# A fitted model's guesses for possibly hypothetical materials (not calculations)

With ML-r2SCAN meta-GGA, we obtain for Cu₂GeMgSe₄ [I4̄] a formation energy of -0.57 eV/atom.
Calculations on PdS₆Ta₂ [C2/m] with ML-r²SCAN+rVV10 yield a predicted band gap of 0.00 eV.
Calculations on Au₂BaSb [Cmcm] with ML-r2SCAN meta-GGA yield a formation energy of -0.70 eV/atom.
With ML-r²SCAN+rVV10 with HSE06 band edges, we obtain for Fm-3m Xe(111) on Ia-3 Sc2O3(100) a valence offset (film less substrate) of -1.60 eV.
Calculations on SbZr₃(105) surface [I4̄] with ML-r2SCAN meta-GGA yield a work function of 3.55 eV.
Calculations on a Cl-on-F substitution (Cl_F) in monoclinic F₆Na₃Sc (in the growth that favours it most) with ML-r²SCAN with HSE06 band edges (remark: further charges may be stable) yield a formation energy with Fermi level in mid gap of 0.69 eV.
Calculations on H₄N₁₂P₆Sr [Cmce] with ML-r2SCAN meta-GGA (remark: without LO-TO splitting) yield a highest zone-center phonon frequency of 3430 cm-1.
With ML-r2SCAN meta-GGA, we obtain for BCaO₄Y [P2₁/m] a hole mass of 1.92 m_e.
With ML-r²SCAN with HSE06 band edges, we obtain for a vacant vanadium site (Va_V) in BaMgN₃V [Cmcm] (remark: further charges may be stable) a transition level above valence band (0/-1) of 1.74 eV.
With ML-r²SCAN, from the Fermi surface, we obtain for B₆HfMg₂ [P6/mmm] a mean plasma frequency of 4.93 eV.
With ML-HSE06+SOC, we obtain for the Al₀.₀₆₂₅Ga₀.₉₃₇₅As₀.₈₁₂₅P₀.₁₈₇₅/Al₀.₁₈₇₅Ga₀.₈₁₂₅As₀.₇₅Sb₀.₂₅ heterojunction on GaAs(110) (remark: this method failed a lab check) a hole barrier from the first layer into the second of -0.42 eV.
Calculations on the 1L-GaSe/Nb₂CS₂ interface with ML-r²SCAN+rVV10 yield a unrelaxed work of separation of 0.28 J/m².
Calculations on the ZrSi(210)/Sb(0001) interface with ML-r²SCAN+rVV10 (remark: this method failed a lab check) yield a work of separation of 0.95 J/m².
Calculations on glassy Si₀.₆La₀.₃₅Al₀.₀₅O₁.₈ with ML-r²SCAN with HSE06's shift (remark: a learned potential made the glass; this method failed a lab check) yield a predicted Tauc gap of 6.50 eV.
Calculations on ZrOSe [P4/nmm] (temperature: 300) with ML-r²SCAN+rVV10 yield a mean lattice thermal conductivity with one isotope of each element at 300 K by the Boltzmann equation in r2SCAN of 14.9 W/(m K).
With ML-HSE06+SOC, we obtain for the In₀.₁₈₇₅Al₀.₅Ga₀.₃₁₂₅Sb/AlAs₀.₅Sb₀.₅ heterojunction on InP(001) (remark: this method failed a lab check) a hole barrier from the first layer into the second of 0.81 eV.
Calculations on glassy Zn₀.₃₁Sc₀.₂₆Ta₀.₂₃Mg₀.₂O₁.₄₈ with ML-HSE06 hybrid DFT (remark: a learned potential made the glass) yield a predicted gap with tail states of 4.76 eV.
Calculations on GeKS₄Sm [P2₁] with ML-r²SCAN and r²SCAN+rVV10 yield a static dielectric constant of 9.6.
With ML-r2SCAN meta-GGA, we obtain for a neutral vacant Mg site (Va_Mg) in GeMgS₃ [P1] (Mg-rich) a formation energy of 5.19 eV.
Calculations on a film of Ca₅Ge₃ on AlN(0001̄) with ML-r²SCAN with HSE06 band edges (remark: this method failed a lab check) yield an electron barrier of 3.02 eV.
With ML-r²SCAN+U, we obtain for SrNiRhTe4 [Imma] a bulk modulus of 50.4 GPa.
With ML-HSE06 hybrid DFT, we obtain for F₂₈PbTi₃Y₄ [P6₃/mmc] a predicted band gap of 5.44 eV.
With ML-r2SCAN meta-GGA, we obtain for NiRuY₂ [Amm2] a formation energy of -0.31 eV/atom.
Calculations on Ac₄La₆Si₁₀Te₃₅ [Pm] with ML-HSE06 hybrid DFT (remark: without LO-TO splitting) yield a highest zone-center phonon frequency of 421 cm-1.